{"compound": "ordered Ba0.5Ca0.5AlNO", "space_group": "P-1, No. 2", "system": "antisite Al on the Ca sublattice (Al(Ca))", "method": "ML-r2SCAN with HSE06 band edges", "remark": "further charges may be stable", "transition level above valence band (+1/0) [eV]": 3.1}
{"compound": "Cl3 F1 La4 O4", "space_group": "Pmm2, No. 25", "system": "O vacancy (V(O))", "method": "ML-DD-RSH-CAM", "remark": "further charges may be stable", "transition level above valence band (+1/0) [eV]": 5.4}
{"compound": "Ca2 O7 P2", "space_group": "C2/m, No. 12", "system": "Fe in an interstitial position (Fe(i))", "method": "ML-DD-RSH-CAM", "remark": "further charges may be stable", "transition level above valence band (+1/0) [eV]": 6.5}
{"compound": "Al2 Te6 Zn3", "space_group": "R3, No. 146", "system": "antisite Te on the Al sublattice (Te(Al))", "method": "ML-HSE06", "remark": "further charges may be stable", "transition level above valence band (+1/0) [eV]": 0.6}
{"compound": "Cu2 Se4 Si1 Zn1", "space_group": "Pmn21, No. 31", "system": "substitutional Ru impurity at the Zn site (Ru(Zn))", "method": "ML-HSE06", "remark": "further charges may be stable", "transition level above valence band (+1/0) [eV]": 0.2}
{"compound": "B2 Ga1 O6 Y1", "space_group": "C2, No. 5", "system": "O vacancy (V(O))", "method": "ML-HSE06", "remark": "further charges may be stable", "transition level above valence band (+1/0) [eV]": 3.4}
{"compound": "In6TeO12", "space_group": "R-3", "system": "S on O's site", "method": "ML-r2SCAN with HSE06 band edges", "remark": "further charges may be stable", "transition level above valence band (+1/0) [eV]": 1.7}
{"compound": "Cd1 Ga30 P30 S1", "space_group": "R3, No. 146", "system": "substitutional F impurity at the Ga site (F(Ga))", "method": "ML-r2SCAN+rVV10 with HSE06 band edges", "remark": "further charges may be stable", "transition level above valence band (+1/0) [eV]": 0.5}
{"compound": "Nb2 O9 Sr4", "space_group": "P63/m, No. 176", "system": "substitutional Mn impurity at the Nb site (Mn(Nb))", "method": "ML-r2SCAN with HSE06 band edges", "remark": "further charges may be stable", "transition level above valence band (+1/0) [eV]": 1.0}
{"compound": "Lu4 O12 Ti3", "space_group": "P-1, No. 2", "system": "interstitial Ti (Ti(i))", "method": "ML-DD-RSH-CAM", "remark": "further charges may be stable", "transition level above valence band (+1/0) [eV]": 5.2}
{"compound": "N4 Si2 Zr1", "space_group": "R-3m, No. 166", "system": "antisite Si on the Zr sublattice (Si(Zr))", "method": "ML-DD-RSH-CAM", "remark": "further charges may be stable", "transition level above valence band (+1/0) [eV]": 0.5}
{"compound": "As2 O8 Zn3", "space_group": "P21/c, No. 14", "system": "substitutional F impurity at the O site (F(O))", "method": "ML-r2SCAN with HSE06 band edges", "remark": "further charges may be stable", "transition level above valence band (+1/0) [eV]": 3.4}
{"compound": "BaAc2Ga4O10", "space_group": "P21/c", "system": "O vacancy", "method": "ML-DD-RSH-CAM", "remark": "further charges may be stable", "transition level above valence band (+1/0) [eV]": 4.1}
{"compound": "Ca3 Cu3 O12 Se2", "space_group": "Ia-3d, No. 230", "system": "antisite Se on the Cu sublattice (Se(Cu))", "method": "ML-HSE06", "remark": "further charges may be stable", "transition level above valence band (+1/0) [eV]": 2.6}
{"compound": "SrSnO3", "space_group": "P212121", "system": "Sb on Sn's site", "method": "ML-HSE06", "remark": "further charges may be stable", "transition level above valence band (+1/0) [eV]": 3.8}
{"compound": "Bi1 O4 V1", "space_group": "I41/amd, No. 141", "system": "substitutional Mo impurity at the vanadium site (Mo(V))", "method": "ML-DD-RSH-CAM", "remark": "further charges may be stable", "transition level above valence band (+1/0) [eV]": 3.3}
{"compound": "B2 Ca1 Cd1 O5", "space_group": "P21/c, No. 14", "system": "antisite Cd on the Ca sublattice (Cd(Ca))", "method": "ML-DD-RSH-CAM", "remark": "further charges may be stable", "transition level above valence band (+1/0) [eV]": 1.8}
{"compound": "Ag9 Au1 S3 Se3 Tl2", "space_group": "P21/m, No. 11", "system": "substitutional Sr impurity at the Ag site (Sr(Ag))", "method": "ML-r2SCAN with HSE06 band edges", "remark": "further charges may be stable", "transition level above valence band (+1/0) [eV]": 0.9}
{"compound": "Ga1 O6 Sc3", "space_group": "R-3, No. 148", "system": "interstitial O (O(i))", "method": "ML-HSE06", "remark": "further charges may be stable", "transition level above valence band (+1/0) [eV]": 0.9}
{"compound": "CdGeN2", "space_group": "Pna21", "system": "Sb on Ge's site", "method": "ML-r2SCAN with HSE06 band edges", "remark": "further charges may be stable", "transition level above valence band (+1/0) [eV]": 2.2}
{"compound": "La3YO6", "space_group": "R-3", "system": "F on O's site", "method": "ML-HSE06", "remark": "further charges may be stable", "transition level above valence band (+1/0) [eV]": 5.0}
{"compound": "ordered Ga0.5Al0.5P", "space_group": "P-4m2, No. 115", "system": "interstitial Al (Al(i))", "method": "ML-HSE06", "remark": "further charges may be stable", "transition level above valence band (+1/0) [eV]": 2.2}
{"compound": "ordered Zn3Se0.5S0.5N4", "space_group": "Pc, No. 7", "system": "substitutional C impurity at the N site (C(N))", "method": "ML-HSE06", "remark": "further charges may be stable", "transition level above valence band (+1/0) [eV]": 0.4}
{"compound": "SiC", "space_group": "F-43m", "system": "Al on Si's site", "method": "ML-r2SCAN with HSE06 band edges", "remark": "further charges may be stable", "transition level above valence band (+1/0) [eV]": 0.0}
{"compound": "Li1 O3 P1", "space_group": "P21/c, No. 14", "system": "P vacancy (V(P))", "method": "ML-HSE06", "remark": "further charges may be stable", "transition level above valence band (+1/0) [eV]": 2.3}
{"compound": "Mg2 P2 Se6", "space_group": "R-3, No. 148", "system": "substitutional I impurity at the Se site (I(Se))", "method": "ML-HSE06", "remark": "further charges may be stable", "transition level above valence band (+1/0) [eV]": 1.6}
{"compound": "Ca1 O8 V2 Zr1", "space_group": "I-4m2, No. 119", "system": "H in an interstitial position (H(i))", "method": "ML-HSE06", "remark": "further charges may be stable", "transition level above valence band (+1/0) [eV]": 3.0}
{"compound": "Ca5 O6 Sr1", "space_group": "C2/m, No. 12", "system": "substitutional Mg impurity at the Ca site (Mg(Ca))", "method": "ML-HSE06", "remark": "further charges may be stable", "transition level above valence band (+1/0) [eV]": 0.4}
{"compound": "SrIn2O4", "space_group": "Pnma", "system": "Mg on In's site", "method": "ML-r2SCAN with HSE06 band edges", "remark": "further charges may be stable", "transition level above valence band (+1/0) [eV]": 0.6}
{"compound": "Lu1 Nb1 O4", "space_group": "I41/a, No. 88", "system": "substitutional W impurity at the Nb site (W(Nb))", "method": "ML-HSE06", "remark": "further charges may be stable", "transition level above valence band (+1/0) [eV]": 3.9}
{"compound": "CuAlTeO6", "space_group": "P42nm", "system": "interstitial Al", "method": "ML-HSE06", "remark": "further charges may be stable", "transition level above valence band (+1/0) [eV]": 1.8}
{"compound": "B1 S2", "space_group": "P21/c, No. 14", "system": "substitutional Cl impurity at the S site (Cl(S))", "method": "ML-DD-RSH-CAM", "remark": "further charges may be stable", "transition level above valence band (+1/0) [eV]": 1.4}